Estimated by a model fitted to DFT

| crystal | method | remark | work of separation [J/m²] |
|---|---|---|---|
| HfSiO4(101) with a NbP(001) overlayer | ML-predicted r²SCAN+rVV10 | this method failed a lab check: work of separation | 2 |
| I4/mmm Ba2ZnN2(101) on Pnma BaH2(001) | ML-predicted r²SCAN+rVV10 | - | 1.2 |
| CuAlSe2(110) with an YP(100) overlayer | ML-predicted r²SCAN+rVV10 | this method failed a lab check: work of separation | 0.9 |
| I41/amd Sn(100) on Pnma Co2Si(101) | ML-predicted r²SCAN+rVV10 | - | 2.9 |
| Ir(111) with an In(101) overlayer | ML-predicted r²SCAN+rVV10 | - | 3.2 |
| Cmcm TiSi2(010) on Pnma PtGe(001) | ML-predicted r²SCAN+rVV10 | - | 2.7 |
| Pm-3m FeCo(110) on Fd-3m ScNi2(100) | ML-predicted r²SCAN+rVV10 | - | 4 |
| Ta2AlC(0001) with a V3B2(110) overlayer | ML-predicted r²SCAN+rVV10 | - | 6 |
| KPrO2(10-14) with a Tm(10-10) overlayer | ML-predicted r²SCAN+rVV10 | this method failed a lab check: work of separation | 1 |
| P63/mmc Co(0001) on Pnma MgB4(100) | ML-predicted r²SCAN+rVV10 | this method failed a lab check: work of separation | 2.6 |
| Pm-3m ScAl3(111) on P63/mmc Tc(0001) | ML-predicted r²SCAN+rVV10 | - | 4 |
| Gd2BiO2(001) with a CrB4(101) overlayer | ML-predicted r²SCAN+rVV10 | - | 2.9 |
| CoAsS(120) with an Ag2F(10-10) overlayer | ML-predicted r²SCAN+rVV10 | this method failed a lab check: work of separation | 1 |
| Fm-3m Ni(100) on Pnma Ni2Si(001) | ML-predicted r²SCAN+rVV10 | - | 4.7 |
| Co2MnSi(110) with a Mo(110) overlayer | ML-predicted r²SCAN+rVV10 | - | 4.9 |
| NbAs(001) with a NiSi(111) overlayer | ML-predicted r²SCAN+rVV10 | - | 4.3 |
| La2BiO2(103) with a hexagonal NbN(10-11) overlayer | ML-predicted r²SCAN+rVV10 | - | 2 |
| P63/mmc CuS(0001) on R-3m RbSmO2(0001) | ML-predicted r²SCAN+rVV10 | this method failed a lab check: work of separation | 0.8 |
| Si(110) with a Ni5Ge3(100) overlayer | ML-predicted r²SCAN+rVV10 | this method failed a lab check: work of separation | 3.2 |
| Fd-3m LaMg2(100) on I-4 Ni3P(100) | ML-predicted r²SCAN+rVV10 | - | 3 |
| Rb2HgO2(110) with a CuPN2(100) overlayer | ML-predicted r²SCAN+rVV10 | - | 1.1 |
| P4/mmm MnIr(101) on P6/mmm ZrB2(11-20) | ML-predicted r²SCAN+rVV10 | - | 4 |
| TiAl3(001) with an Ir(111) overlayer | ML-predicted r²SCAN+rVV10 | - | 5.3 |
| Rb2PbCl6(100) with a RhF3(01-12) overlayer | ML-predicted r²SCAN+rVV10 | - | 0.7 |